Q: What does ML-DFT-r2SCAN give for the (010) surface of orthorhombic Cs6SrSb3Au3 (space group Pca2_1)?
A: The E_surf is 0.18 J/m^2.

Q: What does ML-DFT-r2SCAN give for monoclinic lutetium aluminum oxide (LuAl3O6) (space group C2/c) (temp. 300 K)?
A: The isotope-pure lattice thermal conductivity (LTC) is 8.2 W m-1 K-1.

Task: estimate the ML-r²SCAN+rVV10 result for cubic Fr4K3YAm2Cl16 (space group Fm-3m).
Answer: me* 15.3 mₑ

Task: estimate the ML-r²SCAN+rVV10 with HSE06 band edges result for Ce(111) on AlPO4(10−12) (berlinite structure).
Answer: φBn 2.17 eV

Task: estimate the ML-r²SCAN+rVV10 result for glassy Ge-Te (36 at.% Te, balance Ge) (remark: a learned potential made the glass).
Answer: formation energy per atom (E_form) 0.12 eV/atom

Task: estimate the ML-r²SCAN+rVV10 with HSE06 band edges result for zinc-blende BeTe(110) deposited on orthorhombic InGaN2(100) [wurtzite (11-20)].
Answer: barrier height for holes going from BeTe to InGaN2 0.95 eV

Task: estimate the ML-DFT-r2SCAN result for orthorhombic lanthanum hafnium oxide (LaHfO) (space group Pbcm).
Answer: Drude plasma energy ħΩ_p 2.72 eV

Q: What does ML-DFT-r2SCAN give for orthorhombic scandium gallium indium oxide (ScGaIn2O6) (space group Cmcm)?
A: The modulus of rigidity (G) is 72 GPa.